# A fitted model's guesses for real and hypothetical materials (not calculations)

Mg2ZrTi [P4mm], Ti–Zr antisite pair, charge: 0
functional: ML-r2SCAN
total energy change on exchanging the positions of two nearby atoms: 0.0 eV

Ca2B2Se6 [R-3], B and Se on each other's sites, charge: 0
functional: ML-r2SCAN+rVV10
total energy change on exchanging the positions of two nearby atoms: 4.5 eV

BaTm2O4 [Pnma], Ba–Tm antisite pair, charge: 0
functional: ML-r2SCAN
total energy change on exchanging the positions of two nearby atoms: 2.6 eV

Cu4Zr3TiO12 [I4mm], Ti–Zr antisite pair, charge: 0
functional: ML-r2SCAN
total energy change on exchanging the positions of two nearby atoms: -0.3 eV

SrPuMgGe3 [P4/nmm], Mg–Ge antisite pair, charge: 0
functional: ML-r2SCAN
total energy change on exchanging the positions of two nearby atoms: 1.3 eV

Tb4N2Se3 [C2/m], N–Se antisite pair, charge: 0
functional: ML-r2SCAN
total energy change on exchanging the positions of two nearby atoms: 2.2 eV

Cu2CdGeS4 [Pmn21], Ge–Cu antisite pair, charge: 0
functional: ML-r2SCAN+rVV10
total energy change on exchanging the positions of two nearby atoms: 1.9 eV

SrRh2H7 [Cmmm], Rh and Sr on each other's sites, charge: 0
functional: ML-r2SCAN
total energy change on exchanging the positions of two nearby atoms: 5.5 eV

Zr3Pt4 [R-3], Pt–Zr antisite pair, charge: 0
functional: ML-r2SCAN
total energy change on exchanging the positions of two nearby atoms: 2.1 eV

Ag3VTe4 [P42/mmc], Ag–V antisite pair, charge: 0
functional: ML-r2SCAN+rVV10
total energy change on exchanging the positions of two nearby atoms: 1.7 eV

SrCuTeAsH3 [Pma2], Sr and As on each other's sites, charge: 0
functional: ML-r2SCAN+rVV10
total energy change on exchanging the positions of two nearby atoms: 3.3 eV

Sr2Fe3B2O9 [P42/m], Fe–Sr antisite pair, charge: 0
functional: ML-r2SCAN+U
total energy change on exchanging the positions of two nearby atoms: 3.4 eV

Pt3Cu2Al [P4/mmm], Al–Cu antisite pair, charge: 0
functional: ML-r2SCAN
total energy change on exchanging the positions of two nearby atoms: 0.4 eV

Rb2K2CdAs2 [R-3m], Cd and K on each other's sites, charge: 0
functional: ML-r2SCAN+rVV10
total energy change on exchanging the positions of two nearby atoms: 1.4 eV

BaAgInSn2 [I-4m2], Ba and Sn on each other's sites, charge: 0
functional: ML-r2SCAN
total energy change on exchanging the positions of two nearby atoms: 2.3 eV

InZn4SnP2 [P4/nmm], Zn–Sn antisite pair, charge: 0
functional: ML-r2SCAN
total energy change on exchanging the positions of two nearby atoms: 0.8 eV

Sr6Mg6As6Se2O [R-3m], Mg–Sr antisite pair, charge: 0
functional: ML-r2SCAN+rVV10
total energy change on exchanging the positions of two nearby atoms: 2.1 eV

H4Si [R-3m], H–Si antisite pair, charge: 0
functional: ML-r2SCAN
total energy change on exchanging the positions of two nearby atoms: 2.5 eV

BaGd2Ge3O10 [P21/m], Ba–Gd antisite pair, charge: 0
functional: ML-r2SCAN
total energy change on exchanging the positions of two nearby atoms: 2.0 eV

CrRhAs2 [Pmn21], Rh and Cr on each other's sites, charge: 0
functional: ML-r2SCAN
total energy change on exchanging the positions of two nearby atoms: 0.9 eV

Ni2WO5 [P-1], O–Ni antisite pair, charge: 0
functional: ML-r2SCAN
total energy change on exchanging the positions of two nearby atoms: 6.0 eV

Sc8Ta2NbIr10 [P-1], Sc–Ta antisite pair, charge: 0
functional: ML-r2SCAN
total energy change on exchanging the positions of two nearby atoms: -0.1 eV

LaNbO4 [C2/c], Nb–La antisite pair, charge: 0
functional: ML-r2SCAN
total energy change on exchanging the positions of two nearby atoms: 3.8 eV

Ag4SiAs8 [I41/a], Ag and Si on each other's sites, charge: 0
functional: ML-r2SCAN
total energy change on exchanging the positions of two nearby atoms: 2.0 eV

NaTbS2 [Fd-3m], Tb–S antisite pair, charge: 0
functional: ML-r2SCAN+rVV10
total energy change on exchanging the positions of two nearby atoms: 9.0 eV

Sc4Ni3Pd [R-3m], Sc–Pd antisite pair, charge: 0
functional: ML-r2SCAN
total energy change on exchanging the positions of two nearby atoms: 1.6 eV

Ru3Th7 [Im-3m], Ru and Th on each other's sites, charge: 0
functional: ML-r2SCAN
total energy change on exchanging the positions of two nearby atoms: 3.5 eV

La3Pd4As4 [Immm], As–Pd antisite pair, charge: 0
functional: ML-r2SCAN
total energy change on exchanging the positions of two nearby atoms: 1.3 eV

Ni3Ge [Pm-3m], Ni–Ge antisite pair, charge: 0
functional: ML-r2SCAN
total energy change on exchanging the positions of two nearby atoms: 1.6 eV

Gd2ZnO4 [Fd-3m], Gd–Zn antisite pair, charge: 0
functional: ML-r2SCAN
total energy change on exchanging the positions of two nearby atoms: 0.9 eV

U8Si7IrPt7Au [I4/mmm], Pt–Si antisite pair, charge: 0
functional: ML-r2SCAN
total energy change on exchanging the positions of two nearby atoms: 1.0 eV

MnGa2Se2S2 [P1], Se–Mn antisite pair, charge: 0
functional: ML-r2SCAN+rVV10
total energy change on exchanging the positions of two nearby atoms: 3.7 eV